Estimated by a model fitted to DFT

compound  space group  system  functional  result
beta-Ga2O3  C2/m  Ca at a site normally held by Ga and the Si_Ga substitutional defect side by side  estimated HSE06  complex binding energy for total charge +1 0.33 eV
bixbyite In2O3  -  complex of Ge at a site normally held by In and an interstitial Cl atom at nearest-neighbour separation  ML-estimated HSE06  binding energy (positive if they attract) (Fermi level at mid-gap) -0.14 eV
bixbyite Y2O3  -  Lu_Y substitution beside substitutional germanium on the yttrium sublattice  surrogate HSE06  complex binding energy for total charge -1 0.08 eV
diamond (C)  -  substitutional Ga on the C sublattice paired with a Te atom occupying a C site  ML-estimated HSE06  binding energy with the Fermi level at mid-gap 2.27 eV